Values estimated by a neural network for possibly hypothetical materials

formula & functional & remark & electron barrier [eV] \\
\hline
Ba$_{0.8}$Ta$_{0.2}$O$_{1.3}$ in contact with SiGe$_{3}$ & ML-r²SCAN with hybrid band edges & a learned potential made the glass; this method failed a lab check & 1.79 \\